Machine-learning estimates for possibly hypothetical materials (not calculations).

At the ML-r2SCAN shifted to the HSE06 gap + spin-orbit coupling level, LiLuF₄ (lithium lutetium fluoride) in P4/nbm shows a refractive index in the long-wavelength limit of 1.511.